{"compound": "a-SiO2/a-HfO2 (Pa oxide layer, 3.6×10¹⁴ cations cm⁻²)", "method": "ML-r2SCAN", "remark": "a learned potential made the glass; this method failed a lab check; the HfO2 is largely crystalline", "threshold shift [V]": -0.213}
{"compound": "amorphous SiO2/HfO2 with a mixed-oxide dipole layer (75% La, 25% Sc)", "method": "ML-r2SCAN", "remark": "a learned potential made the glass; this method failed a lab check; the HfO2 is largely crystalline", "threshold shift [V]": -0.540}